Rough figures, taken from calculations and perturbed at random.

Note on a Mo2N(001) (I41/amd)/SiSe2(010) (Ibam) stack (remark: this method failed a lab check: work of separation): work of separation with approximate r²SCAN+rVV10 is about 1.8 J/m².
The work of separation that approximate r²SCAN+rVV10 assigns to a HfS3(001) (P21/m)/Bi2Sn2O7(110) (Fd-3m) stack is 0.07 J/m².
This section concerns V(110) on LiTaO3(11−20) (lithium niobate structure) (remark: this method failed a lab check: a work of adhesion's change between two substrates), whose work of separation in approximate r²SCAN+rVV10 is about 2.4 J/m².
Approximate r²SCAN+rVV10 work of separation for Ru(0001) on Pd2Si(0001) (Fe2P structure): 3.81 J/m².
The work of separation that approximate r²SCAN+rVV10 assigns to a ScNi2(111) (Fd-3m)/SrNbO3(010) (Pnma) stack is about 2.5 J/m².
At the approximate r²SCAN+rVV10 level, the work of separation for a BAsO4(100) (I-4)/GaN(100) (F-43m) stack is 1.94 J/m².
